Surrogate-model predictions

Task: estimate the ML-predicted DFT-HSE06 result for the V_O-Ag_Al complex in rhombohedral perovskite lanthanum aluminum oxide (remark: shallow levels aren't counted).
Answer: (+/2+) thermodynamic transition level above the valence band edge 0.68 eV